Within ML-DFT (r2SCAN), amorphous 79.2SiO$_{2}$-16.7MgO-4.2Al$_{2}$O$_{3}$ (mol%) (remark: a learned potential made the glass) is found to have a static dielectric constant of 4.87. amorphous Ge14Zn19Te67 was studied in ML-DFT (r2SCAN) (remark: a learned potential made the glass), where its static dielectric constant equals 23.3. amorphous Si84Ge8Mg8 oxide was studied in ML-DFT (r2SCAN) (remark: a learned potential made the glass), where its static dielectric constant equals 4.34. amorphous Si72Al15Ca13 oxynitride with 47% N was studied in ML-DFT (r2SCAN) (remark: a learned potential made the glass), where its static dielectric constant equals 8.1. Within ML-DFT (r2SCAN), amorphous Co84In16 oxide (remark: a learned potential made the glass) is found to have a static dielectric constant of 14.0. amorphous W57Zr30Li13 oxynitride with 13% N was studied in ML-DFT (r2SCAN) (remark: a learned potential made the glass), where its static dielectric constant equals 14.9. amorphous 83.7WO$_{3}$-16.3Li$_{2}$O (mol%) was studied in ML-DFT (r2SCAN) (remark: a learned potential made the glass), where its static dielectric constant equals 10.5. Within ML-DFT (r2SCAN), amorphous Ta74Bi18Al8 oxide (remark: a learned potential made the glass) is found to have a static dielectric constant of 19.3. Within ML-DFT (r2SCAN), amorphous 49.7SrO-46.6HfO$_{2}$-3.6La$_{2}$O$_{3}$ (mol%) (remark: a learned potential made the glass) is found to have a static dielectric constant of 15.6. amorphous 50TiO$_{2}$-50SiO$_{2}$ (mol%) was studied in ML-DFT (r2SCAN) (remark: a learned potential made the glass), where its static dielectric constant equals 9.4. Within ML-DFT (r2SCAN), amorphous 83.1SiO$_{2}$-4.4B$_{2}$O$_{3}$-4.9Al$_{2}$O$_{3}$-7.7MgO (mol%) (remark: a learned potential made the glass) is found to have a static dielectric constant of 4.30. Within ML-DFT (r2SCAN), amorphous 36.6Ta$_{2}$O$_{5}$-26Al$_{2}$O$_{3}$-37.4SnO$_{2}$ (mol%) (remark: a learned potential made the glass) is found to have a static dielectric constant of 13.8.